Machine-learning estimates for known or invented materials (not simulated directly)

Q: What does ML-r2SCAN+rVV10 give for tantalum tungsten barium oxide glass (W/(Ta+W+Ba) = 0.11, Ba/(Ta+W+Ba) = 0.1) (remark: a learned potential made the glass)?
A: The formation energy relative to the pure elements is -2.98 eV per atom.

Q: What does ML-r2SCAN+rVV10 give for NbSiInSrO$_x$ glass (Nb:Si:In:Sr = 56:27:13:4) (remark: a learned potential made the glass)?
A: The formation energy relative to the pure elements is -2.79 eV per atom.

Task: estimate the ML-r2SCAN+rVV10 result for AlScZrTeO$_x$ glass (Al:Sc:Zr:Te = 43:30:19:8) (remark: a learned potential made the glass).
Answer: formation energy relative to the pure elements -3.30 eV per atom

Q: What does ML-r2SCAN+rVV10 give for amorphous S71Nb12La9P8 oxide (remark: a learned potential made the glass)?
A: The formation energy relative to the pure elements is -2.07 eV per atom.

Q: What does ML-r²SCAN give for non-crystalline Fe–Y–Sr–B (38 at.% Fe, 17 at.% Y, 14 at.% Sr and 31 at.% B) (remark: a learned potential made the glass)?
A: The formation energy relative to the pure elements is 0.02 eV per atom.

Task: estimate the ML-r2SCAN+rVV10 result for SnPHfO$_x$ glass (Sn:P:Hf = 46:39:15) (remark: a learned potential made the glass).
Answer: formation energy relative to the pure elements -2.29 eV per atom

Q: What does ML-r2SCAN+rVV10 give for gallium indium aluminum zinc oxide glass (In/(Ga+In+Al+Zn) = 0.15, Al/(Ga+In+Al+Zn) = 0.05, Zn/(Ga+In+Al+Zn) = 0.04) (remark: a learned potential made the glass)?
A: The formation energy relative to the pure elements is -2.02 eV per atom.

Q: What does ML-r2SCAN+rVV10 give for amorphous Hf79Mg11Sr10 oxynitride with 56% N (remark: a learned potential made the glass)?
A: The formation energy relative to the pure elements is -2.49 eV per atom.